Estimated by a model fitted to DFT

| Compound | System | Method | Remark | Result |
|---|---|---|---|---|
| monoclinic HfO2 | Ca–Na complex (Ca(Hf)–Na(Hf)) | estimated HSE06 | shallow levels aren't counted | transition level (−1/−3) above E_v 1.55 eV |
| 4H-SiC | Cr–Ge complex (Cr(C)–Ge(Si)) | surrogate HSE06 | - | binding energy of the complex (Cr(C)⁻¹ + Ge(Si)⁰ ⇌ (Cr(C)-Ge(Si))⁻¹, > 0 is attractive) 0.14 eV |